{"compound": "GaAsSb (Sb fraction 0.625)/InGaAs (In fraction 0.25) heterojunction, (001) orientation, at the in-plane lattice constant of In0.625Al0.375As", "method": "ML-HSE06 with spin–orbit coupling", "remark": "this method failed a lab check", "valence band offset of GaAs0.375Sb0.625 with respect to In0.25Ga0.75As [eV]": 0.33}